These calculated values have been blurred a little, so none is exact

Calculations on the As_Si-N_C complex in 4H-SiC with approximate HSE06 yield a binding energy (positive if they attract) (between neutral defects) of 1.44 eV.
Calculations on the first-neighbour pair formed by substitutional Ge on the Al site and a vacancy on the N sublattice in wurtzite AlN with approximate HSE06 (remark: Ge_Al–v_N(-4) may not be converged) yield a pair binding energy at total charge -4 of 3.75 eV.